Learned estimates of DFT results for possibly hypothetical materials (not calculations).

Li(110) on MoSi-ended Mo5Si3(110) (W5Si3 structure); ML-r2SCAN+rVV10 (remark: this method failed a lab check); work of separation W_sep: 2.3 J/m2